Estimates, from a fitted model

# ML-estimated fusion temperature [K]
Ge₀.₈₈₄₂Sn₀.₀₉₈₂Te, 817
Cd₂Ga, 474
Cu₂.₀₉Zn₁.₀₆Ge₀.₈₅₅P₀.₀₉₅Se₄, 1127
TlLi₂Rb₂K₃Br₁₀, 693
Sn₃Se, 679
CdAg₂F₄, 823
ScH, 1461
tetragonal Cr₃B₂ (P4/mbm), 2192